Estimates from a network trained on simulations for materials that may not exist (not simulated directly):

ML-r2SCAN run on rhombohedral MoO24Sb6Ti3 (R3) finished: longitudinal speed of sound = 6.01 km s⁻¹
ML-r2SCAN run on trigonal ordered Sr0.5Ca0.5CuSi (P-3m1) finished: longitudinal speed of sound = 5.14 km s⁻¹
ML-r2SCAN run on tetragonal Ca5CoRh4 (P4/mmm) finished: longitudinal speed of sound = 4.56 km s⁻¹
ML-r2SCAN run on monoclinic AgAl4Ca3Rh2Sc5 (Pm) finished: longitudinal speed of sound = 5.20 km s⁻¹
ML-r2SCAN run on Ca2HfNbN4 (P2/m) finished: longitudinal speed of sound = 7.64 km s⁻¹
ML-r2SCAN run on triclinic Cl3Cu3O3W (P-1) finished: longitudinal speed of sound = 3.55 km s⁻¹
ML-r2SCAN+U+rVV10 run on monoclinic NiO12Ti5 (C2/m) finished: longitudinal speed of sound = 8.69 km s⁻¹
ML-r2SCAN+rVV10 run on monoclinic C9H9F3N2O3S (P21) finished: longitudinal speed of sound = 3.53 km s⁻¹
ML-r2SCAN run on rock-salt GdTe finished: longitudinal speed of sound = 3.52 km s⁻¹
ML-r2SCAN run on trigonal Co2Cu15P20Rh3Y10 (P3m1) finished: longitudinal speed of sound = 5.83 km s⁻¹
ML-r2SCAN run on tetragonal Ge3La2MgPd4 (P-4m2) finished: longitudinal speed of sound = 4.30 km s⁻¹
ML-r2SCAN+rVV10 run on triclinic BaMgSrTa (P1) finished: longitudinal speed of sound = 2.70 km s⁻¹
ML-r2SCAN run on orthorhombic Dy3NO3 (Pnma) finished: longitudinal speed of sound = 5.05 km s⁻¹
ML-r2SCAN+U run on hexagonal BaCCrF2O3 (P63/m) finished: longitudinal speed of sound = 4.93 km s⁻¹
ML-r2SCAN+U run on AlCrBiS3O3 (I-4) finished: longitudinal speed of sound = 4.06 km s⁻¹
ML-r2SCAN run on orthorhombic LaMgPtY (Amm2) finished: longitudinal speed of sound = 3.64 km s⁻¹
ML-r2SCAN run on orthorhombic AlC2V2 (Immm) finished: longitudinal speed of sound = 9.14 km s⁻¹
ML-r2SCAN run on ZrSn3O8 (P2) finished: longitudinal speed of sound = 6.89 km s⁻¹
ML-r2SCAN+rVV10 run on monoclinic La6P2PtS3 (C2/m) finished: longitudinal speed of sound = 4.56 km s⁻¹
ML-r2SCAN run on Ba3LaS2 (P4/mmm) finished: longitudinal speed of sound = 3.37 km s⁻¹
ML-r2SCAN run on tetragonal Hf5PdZn4 (P4/mmm) finished: longitudinal speed of sound = 4.04 km s⁻¹
ML-r2SCAN run on monoclinic BMg2O16Sb7 (C2/m) finished: longitudinal speed of sound = 4.54 km s⁻¹
ML-r2SCAN+rVV10 run on trigonal Br11HgK7Ra (P3121) finished: longitudinal speed of sound = 2.71 km s⁻¹
ML-r2SCAN run on orthorhombic AlMnMo (Imma) finished: longitudinal speed of sound = 6.43 km s⁻¹
ML-r2SCAN run on Ir2PdGe (Immm) finished: longitudinal speed of sound = 4.78 km s⁻¹
ML-r2SCAN run on orthorhombic HfZn3Zr (Cmcm) finished: longitudinal speed of sound = 4.87 km s⁻¹
ML-r2SCAN run on cubic Co6SnY12 (Im-3) finished: longitudinal speed of sound = 4.29 km s⁻¹
ML-r2SCAN run on Mn5AuS8 (F-43m) finished: longitudinal speed of sound = 4.56 km s⁻¹
ML-r2SCAN+rVV10 run on monoclinic BeBr2H10Mg12N2 (P21/c) finished: longitudinal speed of sound = 5.96 km s⁻¹
ML-r2SCAN run on tetragonal In4La5Mg (P4/mmm) finished: longitudinal speed of sound = 3.44 km s⁻¹
ML-r2SCAN+rVV10 run on orthorhombic S4SnSr2 (Pnma) finished: longitudinal speed of sound = 4.14 km s⁻¹
ML-r2SCAN run on Zr5AlAs2 (I4/mcm) finished: longitudinal speed of sound = 5.82 km s⁻¹